Estimated by a model fitted to DFT

Task: estimate the ML-estimated r2SCAN+rVV10 result for TiN (100) deposited on FeSi (100) (remark: this method failed a lab check: work of separation).
Answer: work of separation W_sep 3.36 J m⁻²

Task: estimate the ML-estimated r2SCAN+rVV10 result for IrGe (101) deposited on Sr4As2O (001) (remark: this method failed a lab check: work of separation).
Answer: work of separation W_sep 1.24 J m⁻²